Approximate values: calculated results with some random noise added.

Based on approximate r2SCAN+rVV10 with HSE06 band edges, the valence band offset ΔE_v (positive if lower in the top layer) for the CdPSe3/In2Se3-tet vdW heterojunction (remark: this method failed a lab check: barrier for holes) is estimated at 0.72 eV.
Approximate r2SCAN+rVV10 with HSE06 band edges puts the valence band offset ΔE_v (positive if lower in the top layer) for the CaFI/HfS2 vdW heterojunction (remark: this method failed a lab check: barrier for holes) at -0.2 eV.
The approximate r2SCAN+rVV10 with HSE06 band edges number for the valence band offset ΔE_v (positive if lower in the top layer) of the BiBrTe/arsenene vdW heterojunction (remark: this method failed a lab check: barrier for holes) is 0.2 eV.
Based on approximate r2SCAN+rVV10 with HSE06 band edges, the valence band offset ΔE_v (positive if lower in the top layer) for the GeS/HfS2 vdW heterojunction (remark: this method failed a lab check: barrier for holes) is estimated at about -1.10 eV.
For the valence band offset ΔE_v (positive if lower in the top layer) of the InOCl/MoSSe vdW heterojunction (remark: this method failed a lab check: barrier for holes), approximate r2SCAN+rVV10 with HSE06 band edges yields 2.9 eV.
With exchange and correlation described by approximate r2SCAN+rVV10 with HSE06 band edges, the valence band offset ΔE_v (positive if lower in the top layer) for LaOCl on antimonene (remark: this method failed a lab check: barrier for holes) is 3.2 eV.
Modelling WSi2N4 on PtS2 (remark: this method failed a lab check: barrier for holes) with approximate r2SCAN+rVV10 with HSE06 band edges, one finds that the valence band offset ΔE_v (positive if lower in the top layer) is about -1.3 eV.
Entry for the PtTeS/GaS vdW heterojunction (remark: this method failed a lab check: barrier for holes): approximate r2SCAN+rVV10 with HSE06 band edges valence band offset ΔE_v (positive if lower in the top layer) = about -0.5 eV.
When the Bi2Te2S/GeH vdW heterojunction (remark: this method failed a lab check: barrier for holes) is treated with approximate r2SCAN+rVV10 with HSE06 band edges, the valence band offset ΔE_v (positive if lower in the top layer) is about 0.61 eV.
The entry for Mo0.75W0.25Se2 on MoSe2 (remark: this method failed a lab check: barrier for holes) records the approximate r2SCAN+rVV10 with HSE06 band edges valence band offset ΔE_v (positive if lower in the top layer) as about 0.0 eV.
Density functional theory with approximate r2SCAN+rVV10 with HSE06 band edges puts the valence band offset ΔE_v (positive if lower in the top layer) for the HgI2/GeI2 vdW heterojunction (remark: this method failed a lab check: barrier for holes) at 0.49 eV.
If you need the valence band offset ΔE_v (positive if lower in the top layer) for the CdI2/GaS vdW heterojunction (remark: this method failed a lab check: barrier for holes), approximate r2SCAN+rVV10 with HSE06 band edges gives -0.5 eV.
